# Properties predicted by machine learning for known or invented materials

Formula & Symmetry & Theory & Result \\
\hline
LaMoO$_4$(100) slab & No. 15 & an ML model of the study of adsorption in HSE06 (starting from r2SCAN's structures) & E$_{ad}$ of F using HSE06 -1.40 eV \\
Ca2C3 & Fdd2 & ML-r2SCANh & estimated bandgap 1.93 eV \\